Estimated by a model fitted to DFT

compound & functional & remark & work of separation per unit area [J m⁻²] \\
\hline
Pmn21 Cu2MgSiS4(010) on top of Cmce LaOS(110) & ML-estimated r²SCAN+rVV10 & - & 0.78 \\
Pm-3m YMg(110) on top of Fd-3m MgSc2S4(110) & ML-estimated r²SCAN+rVV10 & this method failed a lab check: work of separation & 1.58 \\
P63/mmc Tb(0001) on top of Fm-3m Na2Se(111) & ML-estimated r²SCAN+rVV10 & this method failed a lab check: work of separation & 0.6 \\
Pm-3m TaIr3(110) on top of Cmcm La3TaO7(001) & ML-estimated r²SCAN+rVV10 & this method failed a lab check: work of separation & 2.83 \\